GdPaO4 (space group I41/amd) by ML-DFT-HSE06 -> predicted energy gap 4.51 eV
C17H9ClN2O2 (space group P-1) by ML-DFT-HSE06 -> predicted energy gap 2.69 eV
TiNb2S6 (space group C2/m) by ML-DFT-HSE06 -> predicted energy gap 0.00 eV
Cs3YU2Te6 (space group C2/m) by ML-DFT-HSE06 -> predicted energy gap 1.06 eV
CuMg7In8F40 (space group P-1) by ML-DFT-HSE06 -> predicted energy gap 4.44 eV
RbVOCl4 (space group C2) by ML-DFT-HSE06 -> predicted energy gap 2.64 eV
SiSn2Se3S (space group Pmmn) by ML-GW (G0W0 from HSE06) -> predicted energy gap 1.78 eV
RbPaV2O7 (space group P4/mmm) by ML-DFT-HSE06 -> predicted energy gap 2.68 eV
NaCa(GaF4)(SO4) (space group C2/m) by ML-DFT-HSE06 -> predicted energy gap 6.96 eV
BaHg3Ga2Si2O10F2 (space group C2) by ML-DFT-HSE06 -> predicted energy gap 3.10 eV
RbDyP2O7 (space group P21/c) by ML-DFT-HSE06 (remark: 4f levels left out) -> predicted energy gap 6.99 eV
H12Pt5C5O3 (space group C2/c) by ML-DD-r²SCANH with spin-orbit coupling -> predicted energy gap 2.36 eV
Ni7TlSe16 (space group Pmmn) by ML-DFT-HSE06 -> predicted energy gap 0.00 eV
Ge23PdS6O42 (space group Pnma) by ML-DFT-HSE06 -> predicted energy gap 2.70 eV
CuGaS2 (space group I-42d) by ML-DD-r²SCANH with spin-orbit coupling -> predicted energy gap 2.24 eV
C16H13BrO4 (space group P-1) by ML-DFT-HSE06 -> predicted energy gap 3.56 eV
MnInTiS3 (space group Cmcm) by ML-DFT-HSE06 -> predicted energy gap 0.00 eV
TlCd2CoS4 (space group P31m) by ML-DFT-HSE06 -> predicted energy gap 1.61 eV
Na8PuO6 (space group R-3) by ML-DFT-HSE06 -> predicted energy gap 2.76 eV
IrVS4 (space group P-6m2) by ML-DFT-HSE06 -> predicted energy gap 0.62 eV
AlF3 (space group Pm-3m) by ML-DFT-HSE06 -> predicted energy gap 10.00 eV
Cs4Rb6Sb12As8S35 (space group Aea2) by ML-DFT-HSE06 -> predicted energy gap 2.45 eV
K3AsSe3 (space group P213) by an ML model of an optimally tuned hybrid with spin-orbit coupling -> predicted energy gap 3.92 eV
BeC6N6 (space group P-62m) by ML-DFT-HSE06 -> predicted energy gap 5.00 eV